Machine-learning estimates for possibly hypothetical materials

[ML-DFT (r2SCAN)] film of Al3Hf on a-HfSiO4 (remark: a learned potential made the glass): rigid work of separation = 1.2 J/m2
[ML-DFT (r2SCAN)] AgTl on amorphous Al2O3 with 4.5 O/nm² between them (remark: a learned potential made the glass): rigid work of separation = 2.1 J/m2
[ML-DFT (r2SCAN)] film of Fe3Zn on a-Al2O3 (remark: a learned potential made the glass): rigid work of separation = 1.2 J/m2
[ML-DFT (r2SCAN)] crystalline AuNb on amorphous HfO2 (remark: a learned potential made the glass): rigid work of separation = 2.7 J/m2
[ML-DFT (r2SCAN)] crystalline Nb3YN4 on amorphous ZrO2 (remark: a learned potential made the glass): rigid work of separation = 2.3 J/m2
[ML-DFT (r2SCAN)] film of Si3La on a-ZrO2 (remark: a learned potential made the glass): rigid work of separation = 1.9 J/m2
[ML-DFT (r2SCAN)] film of crystalline W3Lu on a-HfO2 (remark: a learned potential made the glass): rigid work of separation = 3.8 J/m2
[ML-DFT (r2SCAN)] film of BaCo on a-Al2O3 (remark: a learned potential made the glass): rigid work of separation = 1.9 J/m2
[ML-DFT (r2SCAN)] film of Zn3Y on a-HfO2 (remark: a learned potential made the glass): rigid work of separation = 2.4 J/m2
[ML-DFT (r2SCAN)] film of crystalline W3YN4 on a-ZrO2, with 2 interfacial O atoms per nm² (remark: a learned potential made the glass): rigid work of separation = 3.7 J/m2
[ML-DFT (r2SCAN)] film of crystalline Mo3AlN4 on a-HfO2 (remark: a learned potential made the glass): rigid work of separation = 2.4 J/m2
[ML-DFT (r2SCAN)] film of FeGa on a-HfO2 (remark: a learned potential made the glass): rigid work of separation = 0.9 J/m2